{"formula": "La3CuCCl3", "sg": "P21/m", "xc": "ML-r²SCAN", "B [GPa]": 44}
{"formula": "Ta5RhZn4", "sg": "P4/mmm", "xc": "ML-r²SCAN", "B [GPa]": 185}